Estimates for ideal, clean interfaces

Crystal & Functional & Remark & Interfacial work of separation [J/m²] \\
\hline
Au (111) on top of HfSi (111) & estimated r²SCAN+rVV10 & this method has passed no lab check, and failed one on pairs that react & 2.78 \\
orthorhombic AgCuS (001)/rhombohedral RbTmS2 (0001) interface & estimated r²SCAN+rVV10 & - & 0.62 \\
hexagonal MnSb (10-11)/tetragonal Nb3B2 (100) interface & estimated r²SCAN+rVV10 & - & 3.32 \\
hexagonal NdGa2 (0001)/Mn5Si3-type Y5Si3 (0001) interface & estimated r²SCAN+rVV10 & - & 2.37 \\
Fd-3m LaRh2(111) on R-3 NaBiO3(0001) & estimated r²SCAN+rVV10 & this method failed a lab check: work of separation & 4.26 \\
hexagonal Co (0001)/trigonal SrMg2Sb2 (10-11) interface & estimated r²SCAN+rVV10 & this method failed a lab check: work of separation & 1.48 \\
hexagonal Tm (10-10)/CsCl-type PrHg (100) interface & estimated r²SCAN+rVV10 & - & 2.17 \\
P-3m1 Ag2F(10-10) on Ccce AuSn4(110) & estimated r²SCAN+rVV10 & - & 1.35 \\
cubic CoSi (110)/cubic ZnS (110) interface & estimated r²SCAN+rVV10 & this method failed a lab check: work of separation & 0.93 \\
tetragonal BiOI (001)/tetragonal AgAlSe2 (101) interface & estimated r²SCAN+rVV10 & - & 0.21 \\
Fm-3m Ir(111) on I4/mmm TaNi2(110) & estimated r²SCAN+rVV10 & - & 5.5 \\
α-Pt2Si (101)/cubic HoTl (111) interface & estimated r²SCAN+rVV10 & - & 2.99 \\
cubic CoSi (110)/cubic SrTiO3 (110) interface & estimated r²SCAN+rVV10 & this method failed a lab check: work of separation & 1.27 \\
hexagonal Hf3Al3C5 (0001)/cubic AlP (111)A interface & estimated r²SCAN+rVV10 & this method failed a lab check: work of separation & 1.66 \\
β′-TaRu (110)/CsCl-type SmRh (111) interface & estimated r²SCAN+rVV10 & - & 3.86 \\
P6322 Ni3N(10-11) on Fm-3m Pd(100) & estimated r²SCAN+rVV10 & - & 3.75 \\
tetragonal KN3 (001)/cubic NaCl (100) interface & estimated r²SCAN+rVV10 & - & 0.27 \\
hexagonal AuSn (10-11)/cubic ScN (100) interface & estimated r²SCAN+rVV10 & this method failed a lab check: work of separation & 1.15 \\
cubic Co2MnSi (110)/B2 TiTc (111) interface & estimated r²SCAN+rVV10 & - & 4.23 \\
CsCl-type ThTe (110)/orthorhombic Ag2GeO3 (001) interface & estimated r²SCAN+rVV10 & this method failed a lab check: work of separation & 2.5 \\
hexagonal MoC (11-20)/hcp Lu (10-10) interface & estimated r²SCAN+rVV10 & - & 3.84 \\
Pm-3m TmTl(110) on Pmc21 AlGaN2(010) [wurtzite (10-10)] & estimated r²SCAN+rVV10 & this method failed a lab check: work of separation & 2.48 \\
rhombohedral Pt2Te3 (0001)/rhombohedral CuAlO2 (01-12) interface & estimated r²SCAN+rVV10 & this method failed a lab check: work of separation & 0.4 \\
hexagonal NiSb (10-10)/tetragonal CuAu (110) interface & estimated r²SCAN+rVV10 & - & 1.79 \\